Compound & Functional & Remark & Young's modulus [GPa] \\
\hline
Zr27N55P18 glass & ML-DFT (r2SCAN) & a learned potential made the glass; the modulus is about 15% above a fully relaxed glass's & 148 \\